Predictions of a model fitted to DFT for possibly hypothetical materials (not simulated directly)

formula; symmetry; method; unscreened Drude ħω_p [eV]
CaNi2GeSi; I4mm; ML-r2SCAN meta-GGA; 5.24
In6RhIr; Pmm2; ML-r2SCAN meta-GGA; 4.72
Ta2Ti4AlZn3; Cm; ML-r2SCAN meta-GGA; 2.56
PtIrGa; Pmn21; ML-r²SCAN+rVV10; 3.75
Mg5Sc10TaPt6; P63/mmc; ML-r2SCAN meta-GGA; 1.91
Nb13Ru3; Amm2; ML-r2SCAN meta-GGA; 5.63
CeOs4Au12; Im-3; ML-r2SCAN meta-GGA; 2.94
TiAuP; Pnma; ML-r2SCAN meta-GGA; 2.27
Sr3Ga4Al7; C2/m; ML-r2SCAN meta-GGA; 3.84
Ca2Ni3Zn4Sn; P-4m2; ML-r2SCAN meta-GGA; 4.45
Mg4Cu3Hg2Se3S6; P4/mmm; ML-r2SCAN meta-GGA; 2.31
Pd5Cu2Sn; I4/mmm; ML-r2SCAN meta-GGA; 4.04
MgPd3Cu2; P-3m1; ML-r2SCAN meta-GGA; 5.01
CrO; Pm-3m; ML-r2SCAN meta-GGA; 3.71
CrHf2; P6/mmm; ML-r2SCAN meta-GGA; 2.69
LaPtAl2; Cmcm; ML-r2SCAN meta-GGA; 3.81
Zr9Ti2ZnN7; R-3m; ML-r2SCAN meta-GGA; 2.68
Mg6ScSi2Pt4Rh3; Cm; ML-r2SCAN meta-GGA; 4.17
InSiTe2; R-3m; ML-r²SCAN+rVV10; 4.60
Hf2RhIn8; P4/mmm; ML-r2SCAN meta-GGA; 4.61
MgTiPd2Ga2; P-3m1; ML-r2SCAN meta-GGA; 4.92
Ca2Rh4GaP3; P-4m2; ML-r2SCAN meta-GGA; 3.71
TaAl3Ga; P21/m; ML-r2SCAN meta-GGA; 3.79
TiMn2Pt; P4/mmm; ML-r2SCAN meta-GGA; 3.97